SrCaLaFeGe6 in #35 was studied in ML-DFT (r2SCAN), where its plasma frequency equals 2.30 eV.
the (010) MgPt2In3 surface in #63 was studied in ML-DFT (r2SCAN), where its work function equals 4.08 eV.
bilayer AlPS was studied in ML-r²SCAN+rVV10 (remark: this method failed a lab check), where its separation energy per unit area equals 0.282 J m-2.
the (100) LiDy4Ni surface in #216 was studied in an ML model of the study of adsorption in HSE06 (starting from r²SCAN's structures), where its E_ads of CO (HSE06) equals -3.12 eV.